Estimated by a model fitted to DFT

O on N's site next to Ta on B's site in bulk hexagonal BN was studied in ML-HSE06, where its binding energy (attraction positive) for O_N(+1) + Ta_B(0) → O_N–Ta_B(+1) equals 1.59 eV.

Within surrogate HSE06, Be on Al's site next to Sn on Al's site in alpha-Al2O3 [R-3c] is found to have a binding energy (attraction positive) for Be_Al(0) + Sn_Al(+1) → Be_Al–Sn_Al(+1) of 0.29 eV.

Hf on Ga's site next to interstitial Ni in beta-Ga2O3 was studied in ML-predicted HSE06, where its neutral binding energy equals 0.05 eV.

Within ML-estimated HSE06, the nearest-neighbour configuration of N at an interstitial site and the Ta-on-Ti substitution in anatase TiO2 is found to have a binding energy of the neutral pair of 1.27 eV.

Within ML-HSE06, C on O's site next to Mg on Ge's site in alpha-quartz GeO2 is found to have a complex binding energy for total charge -1 of 1.56 eV.

Within ML-HSE06, a H interstitial beside a Cr interstitial in silicon is found to have a binding energy (positive if they attract) (Cr_i(+1) + H_i(-1) → Cr_i–H_i(0)) of 1.61 eV.

Within ML-HSE06, Cl at an interstitial site adjacent to Be substituting for C in C [Fd-3m] is found to have a pair binding energy for a Fermi level at mid-gap of 4.35 eV.

A complex of an As_Al substitution and a Fe_Al substitution in wurtzite AlN was studied in estimated HSE06, where its binding energy (positive if they attract) (As_Al(+2) + Fe_Al(0) → As_Al–Fe_Al(+2)) equals 0.02 eV.

Within ML-predicted HSE06, the B_La-Si_La pair in hexagonal La2O3 is found to have a binding energy for B_La(+2) + Si_La(+1) → B_La–Si_La(+3) of 0.67 eV.

Cr on the C site adjacent to vanadium on the Si site in 4H-CSi was studied in estimated HSE06, where its binding energy of the complex ((Cr(C)-vanadium(Si)) (q = -1) from Cr(C) (q = 0) + vanadium(Si) (q = -1), energy released on pairing) equals 0.81 eV.

A complex of Ge at a Ga site and Y at a Ga site in wurtzite GaN was studied in surrogate HSE06, where its pair binding energy (Ge_Ga(+1) + Y_Ga(0) → Ge_Ga–Y_Ga(+1)) equals 0.06 eV.

The As_Ga-Li_In pair in InGaZnO4 [P2/m] (an ordered alloy) was studied in ML-HSE06, where its binding energy evaluated at the conduction band's bottom equals 0.84 eV.